Values estimated by a neural network for possibly hypothetical materials (not first-principles results)

With ML-r2SCAN+rVV10, we obtain for P63/mmc Cr2AlC(0001) on Pm-3n V3Ge(110), fit 2 a Φ(Cr2AlC) − Φ(V3Ge) of 0.74 eV.

Calculations on Fe11O16 in Cc with ML-r2SCAN+U and HSE06 yield a birefringence δ of 0.153.

Calculations on cubic VH2(111)/hexagonal Pd2Ge(11-21) with ML-r2SCAN+rVV10 yield a Φ(VH2) − Φ(Pd2Ge) of -0.39 eV.

With ML-DFT (r2SCAN), we obtain for ZrMg2GeO6 in R3 a largest longitudinal piezoelectric stress constant of 0.99 C m⁻².

Calculations on TiInAg3Se4 in P-43m with ML-r2SCAN with spin–orbit coupling yield a spin-splitting parameter α of the conduction band of 0.1846 eV Å.

Calculations on Fr2CdO2 in C2/m with ML-r2SCAN with spin–orbit coupling yield an energy separation of the spin-split valence bands of 0.00 meV.

Calculations on a-WO₃–TiO₂–ZrO₂ (72 mol% WO₃, 21 mol% TiO₂, 7 mol% ZrO₂) with ML-r2SCAN+rVV10 (remark: a learned potential made the glass) yield a mean coordination of the cations of 5.20.

Calculations on Bi3V2MoP6O24 in R3 with ML-r2SCAN+U yield a volume dependence of the magnetic moment, ∂ln m/∂ln V of 0.08.

Calculations on PdBaO3 in Cmcm with ML-DFT (r2SCAN) yield a specific isochoric heat capacity cv at T = 298 K of 0.340 kJ/(kg K).

With ML-DFT (r2SCAN), we obtain for Nb7Ca3As2 in R-3m an AU of 0.37.

With ML-DFT (r2SCAN), we obtain for Al3CoHf2 in R-3m an imaginary part of the interband dielectric function at 1.5 eV of 25.9.

With ML-r2SCAN+rVV10, we obtain for MgBaTe2 in I4/mcm (at T = 300 K) a median MFP of heat-carrying phonons of 10.0 nm.

With ML-r2SCAN+rVV10, we obtain for the Rh(001)–Pd2Si(10−11) interface (remark: this method failed a lab check) an interfacial work of adhesion (bounded above by 2γ of the metal) of 3.78 J m⁻².

With ML-DFT (r2SCAN), we obtain for Cu2SnTeS2 in Imm2 a V/N of 22.7 Å³ per atom.

Calculations on BaLa2 in I4/mmm with ML-DFT (r2SCAN) yield a V/N of 44.9 Å³ per atom.

Calculations on Mn5Mg3Bi14As2O48 in P2 with ML-r2SCAN+U yield a largest local moment of 2.95 Bohr magnetons.